Estimates for ideal, clean interfaces

At the estimated r2SCAN+rVV10 level, the Ag (111)/MnP-type NiSi (210) interface (remark: this method has passed no lab check, and failed one on pairs that react) shows a work of separation of 2.2 J/m².

At the estimated r2SCAN+rVV10 level, R-3m LaCuO2(01-12) on I-42d CuPN2(110) shows a work of separation of 1.6 J/m².

At the estimated r2SCAN+rVV10 level, orthorhombic CrB (021)/cubic LaMg2 (110) shows a work of separation of 3.9 J/m².

According to estimated r2SCAN+rVV10, P-3m1 Ag2F(10-10) on P-62m TaN(11-20) has a work of separation of 1.3 J/m².

At the estimated r2SCAN+rVV10 level, tetragonal Zr2Ni (110)/cubic TbHg (100) shows a work of separation of 3.1 J/m².

According to estimated r2SCAN+rVV10, CsCl-type LiTl (110)/rocksaline MgMoN2 (10-10) (remark: this method failed a lab check: work of separation) has a work of separation of 1.4 J/m².

At the estimated r2SCAN+rVV10 level, C2/m Ni3Sn4(001) on P4/nmm BaHfN2(001) (remark: this method failed a lab check: work of separation) shows a work of separation of 0.9 J/m².

According to estimated r2SCAN+rVV10, Fm-3m Co(111) on I41md TaP(103) has a work of separation of 3.8 J/m².

According to estimated r2SCAN+rVV10, Pm-3n V3Sn(100) on Pmc21 InGaN2(010) [wurtzite (10-10)] (remark: this method failed a lab check: work of separation) has a work of separation of 3 J/m².

According to estimated r2SCAN+rVV10, cubic ZrRh3 (111)/fcc Co (111) has a work of separation of 4.1 J/m².

According to estimated r2SCAN+rVV10, Td-WTe2 (001)/hexagonal Pd2Si (10-10) has a work of separation of 1.3 J/m².

According to estimated r2SCAN+rVV10, Im-3m Nb(110) on I4/m Ta4N5(100) has a work of separation of 3.8 J/m².

According to estimated r2SCAN+rVV10, cubic NiMnSb (111)/monoclinic Ta2O5 (100) (remark: this method failed a lab check: work of separation) has a work of separation of 1.6 J/m².

At the estimated r2SCAN+rVV10 level, P4132 Nb3Al2C(100) on I4/m Nb4N5(001) shows a work of separation of 3.5 J/m².

According to estimated r2SCAN+rVV10, P63/mmc AuSn(10-11) on R-3m LiPb(11-20) has a work of separation of 1.2 J/m².

According to estimated r2SCAN+rVV10, cubic Ir (111)/hexagonal TiB2 (0001) has a work of separation of 6.8 J/m².

At the estimated r2SCAN+rVV10 level, cubic LaSn3 (100)/hexagonal TaS2 (0001) shows a work of separation of 1.7 J/m².

According to estimated r2SCAN+rVV10, tetragonal TaO2 (101)/orthorhombic LaInO3 (110) (remark: this method failed a lab check: work of separation) has a work of separation of 2.7 J/m².

According to estimated r2SCAN+rVV10, Os(0001) on TiAl-ended Ti3AlN(001) (antiperovskite structure) (remark: this method has passed no lab check, and failed one on pairs that react) has a work of separation of 4.8 J/m².

According to estimated r2SCAN+rVV10, AlB2-type YSi2 (10-10)/defect chalcopyrite ZnIn2Se4 (100) (remark: this method failed a lab check: work of separation) has a work of separation of 0.7 J/m².

At the estimated r2SCAN+rVV10 level, C15 HfMo2 (110)/hexagonal Hf5Si3 (10-10) shows a work of separation of 5.6 J/m².

According to estimated r2SCAN+rVV10, Fm-3m Rh2P(100) on Fm-3m ScSe(100) has a work of separation of 3.1 J/m².

According to estimated r2SCAN+rVV10, P213 CoSi(110) on Pmn21 WTe2(001) has a work of separation of 0.6 J/m².

At the estimated r2SCAN+rVV10 level, rhombohedral Ni3C (01-12)/cubic Pd3Sn (111) shows a work of separation of 3.4 J/m².